According to ML-r²SCAN, a V_Ga[0] center in monoclinic Ga2 Hg3 S6 in C2 (gallium chemical potential at its upper limit) has a formation energy of 3.92 eV. At the ML-r2SCAN with HSE06's shift level, 23Y₂O₃–44.7ZrO₂–23.7MgO–8.6Nb₂O₅ glass (mol%) (remark: a learned potential made the glass; this method failed a lab check) shows a predicted optical band gap (Tauc) of 4.66 eV. At the ML-r²SCAN level, triclinic Fe2 Ni11 O14 in P1̄ (remark: without LO-TO splitting) shows a highest phonon wavenumber at q = 0 (without LO–TO splitting) of 572 cm^-1. At the ML-r²SCAN level, ScRh9In2 in P4/mmm shows a bulk elastic modulus of 209 GPa. According to an ML model of a dielectric-dependent hybrid with spin–orbit coupling, the interface of β-(AlₓIn₁₋ₓ)₂O₃ (x = 0.75) with β-Al₁.₂₅In₀.₅Ga₀.₂₅O₃ grown on β-In₀.₂₅Ga₁.₇₅O₃(010) (remark: this method failed a lab check) has a CBO (β-Al₁.₂₅In₀.₅Ga₀.₂₅O₃ − β-Al₁.₅In₀.₅O₃) of -0.39 eV. According to ML-r²SCAN, cubic N1 Y1 in Fm3̄m has a κL (avg., isotopically pure, 300 K, r2SCAN-BTE) of 21.2 W/(m·K). According to ML-r²SCAN, rhombohedral In1 S2 Y1 in R3̄m has a high-frequency dielectric constant ε∞ (r2SCAN) of 7.43. According to ML-RPBE, the (112) facet of tetragonal Nb2 Si1 in I4/mcm has a RPBE Ead(CO) of -2.38 eV. At the ML-r²SCAN level, KIr2O6 in Cm shows a bulk elastic modulus of 99 GPa. According to ML-r2SCAN+rVV10, C10H12AgN2O8S2 in P21/c has a predicted E_gap of 2.23 eV. At the ML-HSE level, a N_Al center in monoclinic Al3 N4 Y1 in Cm (remark: further charges may be stable) shows a (0/-1) charge transition level above the VBM of 2.32 eV. At the ML-r2SCAN+rVV10 level, the (102̄) facet of monoclinic ordered Ba₀.₅Sr₀.₅SnSb₂S₆ in P2₁ shows an E_vac − E_VBM of 5.39 eV. At the ML-r²SCAN level, the (111) facet of tetragonal Ge2 Sc2 Zn1 in P4/mbm shows an electron work function of 4.14 eV. At the ML-r2SCAN on a learned potential's paths level, vacancy-mediated zinc self-diffusion in monoclinic B3 O9 Rb1 Zn4 in P2/c (ion charge: 3, path: the easiest) shows a diffusion barrier of 0.91 eV. According to ML-r2SCAN+rVV10 with HSE06 band edges, Cu₂ZnGeS₄(001) (I4̄2m) contacted by RuAl(110) (Pm3̄m) (remark: this method failed a lab check) has a φBn of 0.75 eV. According to ML-r²SCAN, a neutral Al vacancy in Al2Ga6Co2RhN3 in P3m1 (Al-rich) has a formation energy of 2.38 eV.